# Machine-learning estimates for possibly hypothetical materials (not first-principles results)

ML-r2SCAN+rVV10 run on C14Cl6AgN7O3 in Cm finished: Young's modulus of elasticity = 13.2 GPa
ML-r2SCAN run on Pd2CuCd in P-42m finished: Young's modulus of elasticity = 122 GPa
ML-r2SCAN run on BaSc4Ga14Mo2Pt6 in Amm2 finished: Young's modulus of elasticity = 139 GPa
ML-r2SCAN+rVV10 run on C12H10N2Te2 in P21 finished: Young's modulus of elasticity = 12.7 GPa
ML-r2SCAN run on YMoN2 in Pnma finished: Young's modulus of elasticity = 369 GPa
ML-PBEsol run on Nb3Ir3Al2 in R3m finished: Young's modulus of elasticity = 282 GPa
ML-r2SCAN run on ordered YTe0.8S0.2 in R-3m finished: Young's modulus of elasticity = 86 GPa
ML-r2SCAN+rVV10 run on PbAsSe in P4/nmm finished: Young's modulus of elasticity = 49.2 GPa